ML estimates (not simulated directly)

ML-RPBE predicts that orthorhombic Pd-Pb compound Pd19Pb5 (001) (Pmm2, #25) has an adsorption energy of O by RPBE of 1.56 eV.
an ML model of the study of adsorption in HSE06 (starting from r2SCAN's structures) gives the (012) surface of Zn6Si20Ir5Pd9 (P21/m) an adsorption energy of H by HSE06 of -0.73 eV.
an ML model of the study of adsorption in HSE06+D4 (starting from r2SCAN's structures) gives tetragonal cerium cobalt beryllium germanide CeCoBeGe2 (100) (I-4m2, #119) an adsorption energy of H by HSE06+D4 of -0.82 eV.
ML-r²SCAN predicts that orthorhombic Ta-Zn-Ga compound TaZnGa2 (010) (Cmmm, #65) has an adsorption energy of N by r2SCAN of -0.29 eV.
ML-r²SCAN predicts that tetragonal Ti-Cr-Mo-Ir compound Ti3Cr9Mo4Ir4 (001) (P-4m2, #115) has an adsorption energy of H by r2SCAN of -0.90 eV.
ML-r²SCAN gives rhombohedral Ho-Zr-Pt compound Ho3Zr2Pt7 (0001) (R-3m, #166) an adsorption energy of NH3 by r2SCAN of -1.21 eV.
an ML model of the study of adsorption in HSE06 (starting from r2SCAN+rVV10's structures) predicts that the (010) surface of CaBiTiFeO6 (Pc) has an adsorption energy of S by HSE06 of 0.39 eV.
ML-RPBE gives monoclinic Mn-Fe-Ni compound MnFe3Ni6 (001) (P21/m, #11) an adsorption energy of N by RPBE of -0.18 eV.